Surrogate-model predictions

## I4/mmm TiAl3(112) on Pnma GeSe(001)
ML-predicted r2SCAN+rVV10 results
remark: this method failed a lab check: work of separation
ideal work of separation (W_sep): 1.11 J/m2

## P-62m Pd2Ge(10-10) on Fm-3m Au(110)
ML-predicted r2SCAN+rVV10 results
ideal work of separation (W_sep): 2.47 J/m2

## Pm-3m YbIn (110) on top of P3121 Te (10-10)
ML-predicted r2SCAN+rVV10 results
remark: this method failed a lab check: work of separation
ideal work of separation (W_sep): 1.46 J/m2

## P4mm BaTiO3 (110) on top of I4/mmm Rb2HgO2 (001)
ML-predicted r2SCAN+rVV10 results
ideal work of separation (W_sep): 0.31 J/m2

## Pm-3m Pd3Sn (110) on top of P213 OsSi (110)
ML-predicted r2SCAN+rVV10 results
remark: this method failed a lab check: work of separation
ideal work of separation (W_sep): 3.61 J/m2

## R-3m B6P(10-11) on Pnma LaInO3(001)
ML-predicted r2SCAN+rVV10 results
ideal work of separation (W_sep): 2.62 J/m2

## Pm-3m YZn(110) on Pnnm RuSb2(010)
ML-predicted r2SCAN+rVV10 results
remark: this method failed a lab check: work of separation
ideal work of separation (W_sep): 2.13 J/m2

## P63/mmc Hf (10-10) on top of F-43m YPtSb (100)
ML-predicted r2SCAN+rVV10 results
remark: this method failed a lab check: work of separation
ideal work of separation (W_sep): 2.58 J/m2